ML estimates (not calculations):

| Crystal | Method | Remark | Result |
|---|---|---|---|
| Si<sub>29.2</sub>Al<sub>5.8</sub>Y<sub>3.5</sub>O<sub>40</sub>N<sub>21.5</sub> glass | ML-r²SCAN | a learned potential made the glass | estimated Eg including tail states 3.59 eV |
| glassy Ga14Ge37Se49 (at.%) | ML-r²SCAN+D3 | a learned potential made the glass | estimated Eg excluding tail states 1.54 eV |
| glassy Te16Se84 (at.%) | ML-r²SCAN+D3 | a learned potential made the glass | estimated Eg excluding tail states 1.33 eV |
| amorphous As22Sb23Te14Se41 | ML-HSE06 | a learned potential made the glass | estimated Eg excluding tail states 1.70 eV |
| glassy Sb26P17Te44Se13 (at.%) | ML-r²SCAN+D3 | a learned potential made the glass | estimated Eg excluding tail states 1.02 eV |
| amorphous As41Al36Ti23 oxide | ML-r²SCAN | a learned potential made the glass | estimated Eg including tail states 3.07 eV |
| glassy Ge26Si16Se7S51 (at.%) | ML-HSE06 | a learned potential made the glass | estimated Eg excluding tail states 2.69 eV |
| amorphous As87Mg13 oxide | ML-HSE06 | a learned potential made the glass | estimated Eg including tail states 4.32 eV |